Within ML-r2SCAN, La2PdPt3In2 (P-42m) is found to have a Drude plasma frequency of 4.1 eV.
Within ML-r2SCAN, ordered TiMnFeGa0.5Al0.5 (P-4m2) is found to have a Drude plasma frequency of 3.1 eV.
Within ML-r2SCAN, Sc3Ga6TcPt (Pm) is found to have a Drude plasma frequency of 2.8 eV.
Na4PdCu3 (Pmm2) was studied in ML-r2SCAN, where its Drude plasma frequency equals 4.8 eV.